Surrogate-model predictions for known or invented materials (not simulated directly):

Formula & Space group & Case & Functional & Remark & Result \\
\hline
rhombohedral Bi$_2$Se$_3$(0001) with a hexagonal Hf$_5$Si$_3$(0001) overlayer & - & - & ML-r2SCAN+rVV10 with HSE06 band edges & this method failed a lab check & n-type SBH -0.5 eV \\
orthorhombic IrPdTe$_3$ & Cmc2$_1$ & - & ML-r2SCAN & - & rigidity modulus 36 GPa \\
a-Si–B–Ca–O–N (30 at.% Si, 4.2 at.% B, 3.8 at.% Ca, 45.9 at.% O and 16.1 at.% N) & - & - & ML-r2SCAN & a learned potential made the glass & low-frequency dielectric constant 5.8 \\
bilayer V3Se4 & - & - & ML-r2SCAN+rVV10 & this method failed a lab check & interlayer separation energy 0.35 J/m2 \\
triclinic TaInO$_2$ & P$\bar{1}$ & - & ML-r2SCAN & - & estimated band gap 0.0 eV \\
tetragonal Ni$_3$CaSiN$_4$ & I4$_1$/a & (110) face, from the bulk band edges & ML-HSE06 & - & ionization potential 4.5 eV \\
monoclinic Sn$_3$Sc$_2$Sr$_4$Se$_{13}$ & P2$_1$/c & (100) face, from the bulk band edges & ML-r2SCAN & - & ionization potential 5.3 eV \\
tetragonal GaZn$_2$SbN$_4$ & P$\bar{4}$m2 & (114) face, from the bulk band edges & ML-HSE06 & - & ionization potential 6.0 eV \\
cubic RuSi(100)/NaCl-type LiI(100) junction & - & - & ML-r2SCAN+rVV10 with HSE06 band edges & - & valence band step from LiI to RuSi 1.9 eV \\
triclinic C$_{10}$H$_{15}$Cl$_2$MnO & P$\bar{1}$ & - & ML-r2SCAN+rVV10 & - & electron effective mass 17 mₑ \\
stack of two SnBi$_2$S$_4$ monolayers & - & - & ML-r2SCAN+rVV10 & this method failed a lab check & interlayer separation energy 0.28 J/m2 \\
AlGaFe4O9 & P-1 & - & ML-HSE06 & - & estimated band gap 3.3 eV \\
a-Ti$_{14.7}$Si$_{10}$Ge$_{8.7}$O$_{66.7}$ & - & - & ML-r2SCAN with HSE06's shift & a learned potential made the glass; this method failed a lab check & estimated Tauc bandgap E$_g$ 4.6 eV \\
monoclinic HgGe$_2$O$_5$ & C2/c & - & ML-r2SCAN & - & rigidity modulus 60 GPa \\
a-Si–Y–O–N (25.3 at.% Si, 12.5 at.% Y, 47.9 at.% O and 14.3 at.% N) & - & - & ML-r2SCAN with HSE06's shift & a learned potential made the glass; this method failed a lab check & estimated Tauc bandgap E$_g$ 5.1 eV \\
amorphous Co39B36Zr16Fe9 & - & - & ML-r2SCAN & a learned potential made the glass & ΔE$_{form}$ -0.2 eV atom⁻¹ \\